ML estimates for known or invented materials (not simulated directly)

Formula  Symmetry  Case  Method  Remark  Electron affinity [eV]
BaLaBS4  P21/m  (10-2) face, from the bulk band edges  ML-DFT (r2SCAN)  -  2.07
NdCoO3 (neodymium cobalt oxide)  R-3c  (11-20) face, from the bulk band edges  ML-DFT (r2SCAN)  4f levels left out  5.11
Ca2Sn2As3P  C2  (100) face, from the bulk band edges  ML-hybrid DFT (HSE06)  -  3.23
TlSrVO5  C2/c  (110) face, from the bulk band edges  ML-DFT (r2SCAN)  -  4.17
TlAsO3  P21  (100) face, from the bulk band edges  ML-hybrid DFT (HSE06)  -  2.71
ScSiAg2SbTe6  Cc  (010) face, from the bulk band edges  ML-hybrid DFT (HSE06)  -  4.19
Y3LuAg4P8S24  C2  (210) face, from the bulk band edges  ML-DFT (r2SCAN)  -  3.83
Zn4Te2SeS  I-42m  (110) face, from the bulk band edges  ML-hybrid DFT (HSE06)  -  3.80
ScAlF6  Fm-3m  (100) face, from the bulk band edges  ML-DFT (r2SCAN)  -  3.67
SrSbTaO6  P312  (10-11) face, from the bulk band edges  ML-hybrid DFT (HSE06)  -  3.77
FeBr3 (iron tribromide)  R-3  (10-17) face, from the bulk band edges  ML-hybrid DFT (HSE06)  -  5.56
AgMg2AlS4  I-42m  (001) face, from the bulk band edges  ML-hybrid DFT (HSE06)  -  4.14